Surrogate-model predictions for materials that may not exist (not calculations):

Calculations on P6₃/mmc Re(0001) deposited on Fddd TiSi₂(001) with ML-r2SCAN+rVV10 (remark: this method failed a lab check) yield a work of separation per unit area of 5.2 J/m^2.